ML estimates for possibly hypothetical materials.

compound & space group & case & theory & remark & result \\
\hline
Zn$_3$InGaO$_6$ (zinc indium gallium oxide) & R3m & oxygen-site fluorine ($\mathrm{F_{O}}$) & ML-r2SCAN with HSE06 band edges & further charges may be stable & (+1/0) charge transition level above the VBM 2.80 eV \\
CuInSe$_2$(110) [I$\bar{4}$2d] with a TiN(100) [Fm$\bar{3}$m] overlayer & - & - & ML-r2SCAN+rVV10 & this method failed a lab check & work of separation W$_{sep}$ 0.83 J/m^2 \\
SrTiNi$_2$H$_6$ (strontium titanium nickel hydride) & Amm2 & (031) surface & ML-RPBE & - & RPBE adsorption energy of N -0.50 eV \\
NbO$_2$(101) [I4$_1$/a] with a CrGeTe$_3$(0001) [R$\bar{3}$] overlayer & - & - & ML-r2SCAN+rVV10 & this method failed a lab check & work of separation W$_{sep}$ 0.52 J/m^2 \\
SrAs$_4$ (strontium arsenide) & P4$_1$2$_1$2 & - & ML-r2SCAN+rVV10 & - & ΔH$_f$ -0.57 eV per atom \\
Li$_8$PdO$_6$ (lithium palladium oxide) & R$\bar{3}$ & - & ML-r2SCAN+U & - & predicted band gap 2.34 eV \\
Pd5GaAs & P4/mmm & - & ML-r2SCAN meta-GGA & - & resistivity ρ at 300 K 15.6 μΩ·cm \\
Al$_4$GeO$_8$ & C2/m & oxygen self-interstitial ($\mathrm{O_{i}}$) & ML-r2SCAN with HSE06 band edges & further charges may be stable & (+1/0) charge transition level above the VBM 1.37 eV \\